Learned estimates of DFT results for possibly hypothetical materials (not first-principles results)

ML-r²SCAN gives Mn2BRh2 [Fmmm] a transverse sound speed of 3.07 km/s.
ML-r²SCAN predicts that Gd5HIr2Pd6O18 [Pm-3] has an interband ε2 (1 eV) of 2.74.
ML-r²SCAN gives CoRh2Pt6 [Fmmm] a highest plasma frequency of 6.54 eV.
ML-r²SCAN+rVV10 predicts that calcium dibromide (CaBr2) [P4_2/mnm] has an estimated least direct gap slope with log volume of 0.07 eV.
ML-r²SCAN predicts that Pr2PbS5 [Pbam] (for T = 300 K) has a lattice thermal conductivity in 100 nm grains of 1.70 W/(m K).
ML-r²SCAN+rVV10 shifted to the HSE06 gap predicts that K4YLa3S8 [R-3m] has a refractive index at 589 nm (across c) of 2.28.
ML-r²SCAN + spin-orbit coupling predicts that Ba6Sb2O11 [P1] has a conduction spin splitting of 0.0 meV.
ML-r²SCAN predicts that SrBiO2I [Cmcm] has an electron mass (along c) of 0.58 m_e.
ML-r²SCAN predicts that Sr2La4Si3Ge3Pt18 [C2/m] has a reflectance (550 nm) of 51.4 %.
ML-r²SCAN with HSE06 band edges predicts that K on Ba's site in KBaBi [F-43m] (in the growth that favours it most) (remark: further charges may be stable) has a formation energy with Fermi level at valence band top (charge 0) of 0.84 eV.
ML-r²SCAN+rVV10 gives In2Nb3Se4S2 [P-6m2] an interband ε2 (1.5 eV) of 7.3.
ML-r²SCAN predicts that La3Cu3Sb4 [Cmce] (for T = 300 K) has a lattice thermal diffusivity of 1.31 mm²/s.
ML-r²SCAN predicts that Cs2(VO2)(VO3) [Ima2] has a r2SCAN gap without the coupling of 1.25 eV.
ML-r²SCAN+rVV10 and r²SCAN predicts that Sc3SbSe6 [Fddd] has a hole Frohlich coupling of 1.21.
ML-r²SCAN+rVV10 shifted to the HSE06 gap predicts that Rb2LiGaBi2 [P1] has a birefringence at long wavelengths of 0.48.
ML-r²SCAN predicts that SrRh2Al2 [P4/nmm] has an elastic constant (C11) of 153 GPa.
ML-r²SCAN predicts that Al2ZnAg4Sn2S10 [Cc] has a largest longitudinal e of 0.33 C/m².
ML-r²SCAN predicts that Mo5B2As [I4/mcm] has a unscreened plasma energy of free electrons of 4.76 eV.
ML-r²SCAN gives Na2ScInS4 [R-3m] a highest longitudinal phonon frequency at gamma of 355 cm-1.
ML-r²SCAN gives CoNi9Al2 [P4/mmm] a least unscreened plasma energy over polarisations of 3.89 eV.
ML-r²SCAN+rVV10 with HSE06 band edges predicts that BaO2(110) contacted by Nb(100) (remark: this method failed a lab check) has a hole barrier of 2.63 eV.
ML-r²SCAN predicts that ZrSc3Pd4Pt6Au2 [P4/mmm] has a colour CIELAB (L*) of 81.9.
ML-r²SCAN + spin-orbit coupling predicts that FrK2F3 [P2] has a valence spin splitting of 2.20 meV.
ML-r²SCAN shifted to the HSE06 gap gives Mg4NCl5 [C2/m] a direct absorption at 589 nm of 0.0 per μm.